LaPb3 contact on InAlAs2(001) by ML-r2SCAN => interfacial energy -0.10 J m⁻²